Importantly, the ML-estimated average atomic volume of SiH3Br is 16.92 Å³.
Importantly, the ML-estimated static dielectric constant of Co0.998Mn0.002CO3 is 7.0.
Importantly, the ML-estimated heat of formation of H4 O4 Si1 is -1.7 eV/atom.
Importantly, the ML-estimated nanoindentation hardness of Ca9Ge2Ir3O11 is 3.4 GPa.